Learned estimates of DFT results for real and hypothetical materials (not simulated directly)

Calculations on an InP/In<sub>0.375</sub>Al<sub>0.5625</sub>Ga<sub>0.0625</sub>As heterostructure, coherently strained to (001)-oriented InP with ML-HSE06+SOC (remark: this method failed a lab check) yield a barrier height for holes going from InP to In<sub>0.375</sub>Al<sub>0.5625</sub>Ga<sub>0.0625</sub>As of -0.19 eV. Calculations on the (0 6 1) face of Ti<sub>2</sub>AlB<sub>2</sub> (Cmmm, orthorhombic) with an ML model of the study of adsorption in HSE06 (starting from r2SCAN's structures) yield an E<sub>ads</sub>(S) from HSE06 of -3.13 eV. Calculations on O<sub>F</sub> in AlF<sub>3</sub> (aluminium trifluoride) (R-3c, rhombohedral) with ML-r2SCAN with HSE06 band edges (remark: further charges may be stable) yield an ε(0/-1) − E<sub>v</sub> of 5.36 eV. With ML-r2SCAN+rVV10, we obtain for P2/c GdTaO<sub>4</sub>(001)/P4<sub>2</sub>/mnm SnO<sub>2</sub>(100) (remark: this method failed a lab check) a W<sub>sep</sub> of 1.75 J/m^2. With an ML model of a learned potential, we obtain for amorphous Sb26Sn8Se55S11 a mass density of 4.90 g/cm^3. With ML-r2SCAN+rVV10, we obtain for Cmcm LaRh(010) on P63/mmc Ho(10-10) (remark: this method failed a lab check) a W<sub>sep</sub> of 1.95 J/m^2. Calculations on Sb(0001) in contact with Sb<sub>2</sub>O<sub>3</sub>(100) with ML-r2SCAN+rVV10 with HSE06 band edges yield an n-type SBH of 1.55 eV. With ML-DFT-r2SCAN, we obtain for amorphous Zn72In22Zr6 oxide (remark: a learned potential made the glass) an ε<sub>s</sub> of 14.4. With ML-DFT-r2SCAN, we obtain for Os<sub>3</sub>Ir (Pmmn, orthorhombic) a bulk modulus K of 367 GPa. With ML-DFT-HSE06, we obtain for BaCuAlC2S7 (P31) a predicted band-gap energy of 2.74 eV. With ML-DFT-r2SCAN, we obtain for the (3 1 0) face of FeAl<sub>2</sub> (Fd-3m, cubic) a specific surface energy of 1.74 J/m^2. Calculations on BaCeF<sub>4</sub> (I4<sub>1</sub>/amd, tetragonal) with ML-r2SCAN, quasi-harmonic to first order yield a mean linear thermal expansion coefficient at 300 K from r2SCAN of 17.5 ×10⁻⁶ K⁻¹. With ML-r2SCAN+rVV10, we obtain for Ge–Te–Se glass (57 at.% Ge, 27 at.% Te and 16 at.% Se) (remark: a learned potential made the glass) an E<sub>form</sub> of 0.04 eV per atom. With ML-DFT-HSE06, we obtain for Lu7Ti6InTe24 (C2/c) a predicted band-gap energy of 0.73 eV. With ML-DFT-r2SCAN, we obtain for Mg10Zn25Co2Ni3 (Cmcm) a free-carrier plasma frequency of 3.42 eV. With ML-r2SCAN+rVV10, we obtain for bilayer CdPSe3 (remark: this method failed a lab check) a work of separation W<sub>sep</sub> of 0.249 J/m^2. Calculations on P21/c TaON(11-1) on Fm-3m ScN(100) with ML-r2SCAN+rVV10 with HSE06 band edges yield a barrier height for holes going from TaON to ScN of -1.94 eV. Calculations on Al<sub>4</sub>W<sub>9</sub>S<sub>3</sub>O<sub>36</sub> (Cc, monoclinic) with ML-DFT-r2SCAN yield a CBM effective mass of 6.3 m₀. Calculations on TiN(001) in contact with HfGeO<sub>4</sub>(001) with ML-r2SCAN+rVV10 with HSE06 band edges yield an n-type SBH of 1.32 eV. Calculations on K on Te's site in K3Y4Te8 (C2/m) with ML-DFT-HSE06 (remark: further charges may be stable) yield an ε(+1/0) − E<sub>v</sub> of 0.95 eV. With ML-DFT-r2SCAN, we obtain for Pd<sub>6</sub>PtAu (P4/mmm, tetragonal) a bulk modulus K of 188 GPa. Calculations on La<sub>4</sub>Mg<sub>2</sub>MnRuO<sub>12</sub> (Pmma, orthorhombic) with ML-r2SCAN+U yield a predicted band-gap energy of 0.41 eV. With ML-r2SCAN+rVV10 with HSE06 band edges, we obtain for a film of P6/mmm ThNi<sub>2</sub>(10-10) on Fddd Sc<sub>2</sub>S<sub>3</sub>(001) (remark: this method failed a lab check) an n-type SBH of 0.25 eV. With ML-r2SCAN+U+rVV10, we obtain for the (1 0 -1) face of Cr<sub>2</sub>O(PO<sub>4</sub>) (C2/c, monoclinic) an ionization potential of 5.00 eV.